ML-r2SCAN and r2SCAN+rVV10 gives Rb₂EuMgBi₂ (P4̄m2) an electronic contribution to the dielectric constant of 7.23.